Rough figures, taken from calculations and perturbed at random

{"compound": "HfSiO4", "space_group": "I41/amd", "system": "Si on Hf's site next to interstitial H", "method": "approximate HSE", "binding energy (positive if they attract) (between neutral defects) [eV]": 2.73}
{"compound": "α-Al2O3", "space_group": "R-3c", "system": "Ti on Al's site next to Zr on Al's site", "method": "approximate HSE", "binding energy (positive if they attract) (Ti_Al(-1) + Zr_Al(0) → Ti_Al–Zr_Al(-1)) [eV]": 1.12}